{"formula": "Pd7NbGe2", "sg": "#139", "xc": "ML-r2SCAN meta-GGA", "interband imaginary permittivity ε″ at 0.5 eV": 33.9}
{"formula": "Al3MgCo", "sg": "C2/m", "xc": "ML-r2SCAN meta-GGA", "interband imaginary permittivity ε″ at 0.5 eV": 47}
{"formula": "MgScCoPt", "sg": "#216", "xc": "ML-r2SCAN meta-GGA", "interband imaginary permittivity ε″ at 0.5 eV": 46}
{"formula": "Rh2CaAl3", "sg": "#123", "xc": "ML-r2SCAN meta-GGA", "interband imaginary permittivity ε″ at 0.5 eV": 43.5}
{"formula": "LiEuS2", "sg": "#166", "xc": "ML-r2SCAN meta-GGA", "interband imaginary permittivity ε″ at 0.5 eV": 7.0}
{"formula": "BaTi8S16", "sg": "P-3m1", "xc": "ML-r²SCAN+rVV10", "interband imaginary permittivity ε″ at 0.5 eV": 2.55}
{"formula": "Rh2Au", "sg": "#139", "xc": "ML-r2SCAN meta-GGA", "interband imaginary permittivity ε″ at 0.5 eV": 167}
{"formula": "MgTaNb14", "sg": "#65", "xc": "ML-r2SCAN meta-GGA", "interband imaginary permittivity ε″ at 0.5 eV": 151}
{"formula": "Cu2Ag5Ca4", "sg": "#10", "xc": "ML-r2SCAN meta-GGA", "interband imaginary permittivity ε″ at 0.5 eV": 70}
{"formula": "ZnIn15Co12Sn2", "sg": "Cm", "xc": "ML-r2SCAN meta-GGA", "interband imaginary permittivity ε″ at 0.5 eV": 55}
{"formula": "Dy2Mn3In4Co9Mo2", "sg": "#99", "xc": "ML-r2SCAN meta-GGA", "interband imaginary permittivity ε″ at 0.5 eV": 48}
{"formula": "Zr2PdRu", "sg": "#38", "xc": "ML-r2SCAN meta-GGA", "interband imaginary permittivity ε″ at 0.5 eV": 64}
{"formula": "NbTe3", "sg": "#84", "xc": "ML-r²SCAN+rVV10", "interband imaginary permittivity ε″ at 0.5 eV": 17.3}
{"formula": "Ba4Au3Zn", "sg": "#25", "xc": "ML-r2SCAN meta-GGA", "interband imaginary permittivity ε″ at 0.5 eV": 53}
{"formula": "Sr5ZnIn4", "sg": "P4/mmm", "xc": "ML-r2SCAN meta-GGA", "interband imaginary permittivity ε″ at 0.5 eV": 40.8}
{"formula": "Ba5Zn9InAu4", "sg": "P4/mmm", "xc": "ML-r2SCAN meta-GGA", "interband imaginary permittivity ε″ at 0.5 eV": 64}